## LiCa2Si3O8(OH) [P-1]
ML-DFT-r2SCAN results
elastic constant C33: 157 GPa

## Ba-Bi-Zn-Sn compound Ba2Bi2ZnSn3 [Cm]
ML-DFT-r2SCAN results
elastic constant C33: 59 GPa

## La6Sc12Ga9Co2Ru3 [R-3m]
ML-DFT-r2SCAN results
elastic constant C33: 118 GPa

## vanadium gallium cobalt fluoride VGaCoF6 [P312]
ML-DFT-r2SCAN results
elastic constant C33: 65 GPa

## YRhF7 [P-1]
ML-DFT-r2SCAN results
elastic constant C33: 82 GPa

## PdAlGe [P3212]
ML-DFT-r2SCAN results
elastic constant C33: 198 GPa

## Sn-Rh-Mg compound Sn3Rh2Mg [P4/mmm]
ML-DFT-r2SCAN results
elastic constant C33: 139 GPa

## Ti-Pd-Ir compound TiPdIr2 [P4/mmm]
ML-DFT-r2SCAN results
elastic constant C33: 423 GPa